Surrogate-model predictions

crystal; theory; remark; W_sep [J m⁻²]
tetragonal TiAl3(112)/tetragonal HfO2(100); estimated r2SCAN+rVV10; this method failed a lab check: work of separation; 1.4
Pm-3m FeRh(110) on P63/m Nb3Se4(10-10); estimated r2SCAN+rVV10; -; 1.8
Pnma IrSi(010) on Cmce Ga(111); estimated r2SCAN+rVV10; -; 2.6
orthorhombic BaPd(010)/tetragonal Mo2N(001); estimated r2SCAN+rVV10; -; 1.2
orthorhombic TiGe2(001)/hexagonal Pt2B(0001); estimated r2SCAN+rVV10; -; 3.6
hexagonal NbN(10-10)/orthorhombic RuSb2(010); estimated r2SCAN+rVV10; this method failed a lab check: work of separation; 0.9
Fm-3m LaH2(110) on P6222 NbGe2(10-10); estimated r2SCAN+rVV10; -; 2.1
hexagonal Sc5Si3(0001)/cubic Ir(111); estimated r2SCAN+rVV10; -; 4.6
hexagonal PtSb(10-11)/tetragonal BaS3(100); estimated r2SCAN+rVV10; this method failed a lab check: work of separation; 0.9
cubic CaTe(100)/monoclinic Ca3V2O8(100); estimated r2SCAN+rVV10; -; 0.6
tetragonal CuAl2(110)/tetragonal Cu2CdGeSe4(001); estimated r2SCAN+rVV10; this method failed a lab check: work of separation; 1
Cu3Au(111)/Li3PO4(110); estimated r2SCAN+rVV10; this method failed a lab check: a work of adhesion's change between two substrates; 0.6
hexagonal Ru(10-11)/tetragonal CaGeN2(110); estimated r2SCAN+rVV10; this method failed a lab check: work of separation; 2.5
cubic LuRh2(111)/orthorhombic MoO3(100); estimated r2SCAN+rVV10; this method failed a lab check: work of separation; 3.6
tetragonal Zr3Si(110)/monoclinic La2Si2O7(011); estimated r2SCAN+rVV10; this method failed a lab check: work of separation; 1.7
cubic LaSb(100)/cubic Pt(110); estimated r2SCAN+rVV10; -; 3.1
I4/mcm Hf2Si(101) on P63/mmc NiSb(10-10); estimated r2SCAN+rVV10; -; 2.8
orthorhombic SrNbO3(010)/tetragonal Cu2CdSnS4(001); estimated r2SCAN+rVV10; this method failed a lab check: work of separation; 1.8
Immm Na2PtO2(011) on I4/mcm TlInSe2(100); estimated r2SCAN+rVV10; -; 0.4
Re(0001)/TaSi2(0001); estimated r2SCAN+rVV10; this method has passed no lab check, and failed one on pairs that react; 4.7
Pt3Sn(111)/TiSi(110); estimated r2SCAN+rVV10; this method has passed no lab check, and failed one on pairs that react; 3.3
R-3c TeO3(0001) on R-3c Fe2O3(0001); estimated r2SCAN+rVV10; -; 2.2
orthorhombic NiSi(011)/orthorhombic Cu3Ge(100); estimated r2SCAN+rVV10; -; 2.4
tetragonal RuO2(110)/cubic PbTe(100); estimated r2SCAN+rVV10; this method failed a lab check: work of separation; 0.9